{"compound": "Fm-3m RbF(100) on Pm-3m CsPbCl3(110), fit 2", "method": "ML-r2SCAN+rVV10", "remark": "this method failed a lab check", "work of separation [J/m²]": 0.23}
{"compound": "Y4Sc2Zn2AgIr", "space_group": "F-43m", "method": "ML-r2SCAN", "plasma energy in r2SCAN [eV]": 2.20}